Values estimated by a neural network:

Compound, Functional, Remark, Result
"InGaP (In fraction 0.5)/Al0.5Ga0.5As0.8125Sb0.1875 heterojunction, (001) orientation, at the in-plane lattice constant of In0.125Ga0.875As", ML-HSE06 + SOC, this method failed a lab check, conduction band offset of Al0.5Ga0.5As0.8125Sb0.1875 with respect to In0.5Ga0.5P 0.26 eV
"InAlP (In fraction 0.875)/InGaAs (In fraction 0.625) heterojunction, (001) orientation, at the in-plane lattice constant of GaAs0.375Sb0.625", ML-HSE06 + SOC, this method failed a lab check, conduction band offset of In0.625Ga0.375As with respect to In0.875Al0.125P -0.56 eV
"In0.75Ga0.25As0.6875P0.3125/Al0.4375Ga0.5625P0.1875Sb0.8125 heterojunction, (001) orientation, at the in-plane lattice constant of InAs", ML-HSE06 + SOC, this method failed a lab check, conduction band offset of Al0.4375Ga0.5625P0.1875Sb0.8125 with respect to In0.75Ga0.25As0.6875P0.3125 0.99 eV
"In0.3125Al0.6875As0.9375Sb0.0625/InGaP (In fraction 0.625) heterojunction, (001) orientation, at the in-plane lattice constant of GaAs", ML-HSE06 + SOC, this method failed a lab check, conduction band offset of In0.625Ga0.375P with respect to In0.3125Al0.6875As0.9375Sb0.0625 -0.20 eV
"GeSn (Sn fraction 0.0625)/InAlP (In fraction 0.25) heterojunction, (110) orientation, at the in-plane lattice constant of In0.3125Al0.6875As", ML-HSE06 + SOC, this method failed a lab check, conduction band offset of In0.25Al0.75P with respect to Ge0.9375Sn0.0625 0.30 eV
"MgSSe (Se fraction 0.6875)/InAlAs (In fraction 0.25) heterojunction, (001) orientation, at the in-plane lattice constant of InP", ML-HSE06 + SOC, this method failed a lab check, conduction band offset of In0.25Al0.75As with respect to MgS0.3125Se0.6875 -0.12 eV
AlAs/AlAs0.6875P0.3125 on GaAs0.5P0.5(001), ML-HSE06 + SOC, this method failed a lab check, conduction band offset of AlAs0.6875P0.3125 with respect to AlAs -0.07 eV
"GeSn (Sn fraction 0.03125)/In0.3125Al0.6875As0.9375P0.0625 heterojunction, (001) orientation, at the in-plane lattice constant of GaAs", ML-HSE06 + SOC, this method failed a lab check, conduction band offset of In0.3125Al0.6875As0.9375P0.0625 with respect to Ge0.96875Sn0.03125 0.20 eV
"ZnTe/In0.0625Ga0.9375As0.75Sb0.25 heterojunction, (001) orientation, at the in-plane lattice constant of InP", ML-HSE06 + SOC, this method failed a lab check, conduction band offset of In0.0625Ga0.9375As0.75Sb0.25 with respect to ZnTe -1.13 eV
"AlSb/In0.8125Ga0.1875As0.375Sb0.625 heterojunction, (001) orientation, at the in-plane lattice constant of In0.0625Al0.9375Sb", ML-HSE06 + SOC, this method failed a lab check, conduction band offset of In0.8125Ga0.1875As0.375Sb0.625 with respect to AlSb -1.11 eV
"InP/AlAsSb (Sb fraction 0.1875) heterojunction, (110) orientation, at the in-plane lattice constant of InP", ML-HSE06 + SOC, this method failed a lab check, conduction band offset of AlAs0.8125Sb0.1875 with respect to InP 0.51 eV
"GaAsP (P fraction 0.125)/In0.1875Al0.8125As0.3125P0.6875 heterojunction, (001) orientation, at the in-plane lattice constant of GaAs", ML-HSE06 + SOC, this method failed a lab check, conduction band offset of In0.1875Al0.8125As0.3125P0.6875 with respect to GaAs0.875P0.125 -0.10 eV